# Properties predicted by machine learning

ZnF2·4H2O (space group Pca2_1) by ML-r²SCAN+rVV10 => hole effective mass mh* 5.7 mₑ
In/Ga2AsSb(001) Schottky contact by ML-r2SCAN => interfacial energy per unit area (γ_int) 0.26 J/m^2